Estimates, from a fitted model

For each compound: ML-estimated high-frequency permittivity; ML-estimated melting point [kelvin]; ML-estimated linear thermal expansion coefficient [×10⁻⁶ K⁻¹]; ML-estimated thermal conductivity λ [W/(m K)]; ML-estimated fundamental band gap [eV]
Na7In3S8 [P-1] = 4.08 1100 22.6 1.58 2.93
Li3GaO3 = 2.89 1500 15.8 6.2 5.79
P6O13 [Fmmm] = 2.60 690 20.0 6.6 7.11
Cd0.88Co0.12O = 4.99 1500 11.5 3.92 2.19
Cd0.0736Fe0.8464O = 6.2 1500 10.6 3.76 1.11
GaO2Tl [C2/c] = 4.52 1200 10.5 2.66 3.12
LiPrSe2 = 6.2 1600 18.2 1.68 2.39
In4Zn2Sb2Se11 = 8.1 1000 11.6 0.71 1.71
K4Ag3Te2Br15 = 4.18 660 34.0 0.278 2.22
SrPr2ZnO5 = 4.27 2000 13.3 2.02 4.43
SrBe2P2 = 8.2 1900 10.1 7.9 1.65
W0.99Mo0.01O3 = 5.5 1700 4.7 7.8 2.76
LaAlTe3 = 8.7 1300 14.9 0.75 1.14
TlCr4Cd2BS11 = 7.4 1300 9.7 1.37 1.36
N1.92O0.08 = 1.88 92 32.6 1.66 6.44
Ge0.1Sn0.9Sb2Te4 = 46.5 830 20.1 0.68 0.35
Nb2CdPb3O9 [Pm-3m] = 6.0 1400 8.1 1.26 3.20
ClN3 = 2.88 230 43.3 2.60 4.29
CaCu3Ce4O12 [Im-3] = 7.0 1900 9.6 3.59 1.66
Pb1.83Mg0.1Nb1.9O6.39 = 5.8 1400 7.4 1.22 3.39
Sn0.25Ge0.75P2S6 = 5.6 750 16.8 1.71 2.55
PdS3 = 9.4 780 15.6 11.0 1.39
AgNbSiO5 [Pnma] = 4.22 1400 6.8 1.52 3.35
AlBiF6 = 2.49 900 24.3 1.70 5.84
H2Se [Pbcm] = 3.40 310 26.6 3.95 4.13
Li2YSnF9 = 2.08 1000 16.6 1.87 7.51
KP15 = 8.1 730 19.4 4.20 1.60
ZnBi0.2Nd1.8Te4 = 10.5 1400 13.6 0.69 0.86
CdCl15Ge3K = 2.86 430 26.8 0.72 4.46
NdZn2TeCl5 = 4.00 860 19.0 0.76 3.19
AsBiTeS2 = 19.1 820 15.5 0.66 0.60
Sm2GdBr9 = 3.97 890 24.4 0.61 4.12